Machine-learning estimates, not calculations

hexagonal Y$_{5}$Si$_{3}$ (0001) grown on trigonal Ta$_{2}$C (0001) by surrogate r2SCAN+rVV10 -> interfacial work of separation 3.76 J/m²
cubic RuAl (100) grown on rhombohedral BaB$_{2}$O$_{4}$ (11$\bar{2}$0) by surrogate r2SCAN+rVV10 (remark: this method failed a lab check: work of separation) -> interfacial work of separation 1.24 J/m²
tetragonal Ba$_{2}$HfS$_{4}$ (001) grown on cubic Cu$_{3}$NbS$_{4}$ (100) by surrogate r2SCAN+rVV10 -> interfacial work of separation 0.77 J/m²
hexagonal NbB$_{2}$ (11$\bar{2}$0) grown on orthorhombic TaB (010) by surrogate r2SCAN+rVV10 -> interfacial work of separation 5.28 J/m²
hexagonal Cr$_{2}$AlC (10$\bar{1}$0) grown on cubic PdAs$_{2}$ (110) by surrogate r2SCAN+rVV10 -> interfacial work of separation 1.75 J/m²
orthorhombic ZrTe$_{5}$ (021) grown on hexagonal Ti (0001) by surrogate r2SCAN+rVV10 -> interfacial work of separation 2.54 J/m²
VC (110) with a Fe (110) overlayer by surrogate r2SCAN+rVV10 (remark: this method has passed no lab check, and failed one on pairs that react) -> interfacial work of separation 5.06 J/m²
P-6m2 MoP(10-11) on Pbcn Rh2O3(010) by surrogate r2SCAN+rVV10 (remark: this method failed a lab check: work of separation) -> interfacial work of separation 3.27 J/m²
hexagonal Co (0001) grown on rhombohedral ZnSnF$_{6}$ (11$\bar{2}$0) by surrogate r2SCAN+rVV10 (remark: this method failed a lab check: work of separation) -> interfacial work of separation 0.87 J/m²
R-3m KErS2(0001) on R-3m La2GeI2(0001) by surrogate r2SCAN+rVV10 -> interfacial work of separation 0.24 J/m²
Pnma CaTiO3(010) on I41/a CaWO4(001) by surrogate r2SCAN+rVV10 -> interfacial work of separation 1.45 J/m²
orthorhombic PtGe$_{2}$ (010) grown on tetragonal TiGa$_{3}$ (001) by surrogate r2SCAN+rVV10 -> interfacial work of separation 2.5 J/m²
tetragonal Hf$_{3}$Si$_{2}$ (110) grown on tetragonal Pd$_{4}$S (100) by surrogate r2SCAN+rVV10 -> interfacial work of separation 5.01 J/m²
cubic Rh$_{2}$P (110) grown on cubic Co$_{2}$MnSi (110) by surrogate r2SCAN+rVV10 -> interfacial work of separation 4.14 J/m²
P63/mmc La(0001) on Pa-3 PdSb2(100) by surrogate r2SCAN+rVV10 -> interfacial work of separation 2.41 J/m²
tetragonal TaO$_{2}$ (100) grown on orthorhombic PbO (100) by surrogate r2SCAN+rVV10 (remark: this method failed a lab check: work of separation) -> interfacial work of separation 0.44 J/m²